These calculated values have been blurred a little, so none is exact

approximate HSE gives a complex of a germanium dopant on an aluminum site and a magnesium dopant on an aluminum site in alpha-Al$_{2}$O$_{3}$ (space group R$\bar{3}$c) a trap level E$_{t}$ − E$_{v}$ (1+/0) of 0.33 eV.